Output of a DFT surrogate for real and hypothetical materials (not calculations).

| formula | symmetry | case | method | remark | result |
|---|---|---|---|---|---|
| Rb3Ag3As2 | R-3m | silver-on-rubidium antisite defect (Ag_Rb), in the growth limit that most favours this defect | ML-r²SCAN+rVV10 with HSE06 band edges | further charges may be stable | formation energy with Fermi level in mid gap 1.03 eV |
| LiSr4LaIr2O12 | R-3m | - | ML-r2SCAN meta-GGA | - | formation energy -2.28 eV/atom |
| AgMgPdTe3 | P2_1/m | - | ML-r²SCAN+rVV10 | - | bulk modulus 47.2 GPa |
| CaSrSiO4 | P2_12_12_1 | - | ML-r2SCAN meta-GGA | - | electronic permittivity 3.04 |
| CaIn2S4 | Cccm | neutral sulfur vacancy defect (v_S), in the sulfur-rich limit | ML-HSE06 hybrid DFT | - | formation energy 2.16 eV |
| arsenolamprite (As) | - | dilute Ir impurity | ML-r²SCAN+rVV10 | - | heat of solution from its element 0.50 eV |
| interface of In0.4375Ga0.5625As with In0.9375Ga0.0625P (substrate: In0.9375Ga0.0625P(110)) | - | - | ML-HSE06+SOC | this method failed a lab check | hole barrier from the first layer into the second 0.45 eV |
| ordered SiTe1.5S0.5 | Cm | bromine on the sulfur site (Br_S), in the growth limit that most favours this defect | ML-r²SCAN+rVV10 with HSE06 band edges | further charges may be stable | formation energy with Fermi level in mid gap 1.34 eV |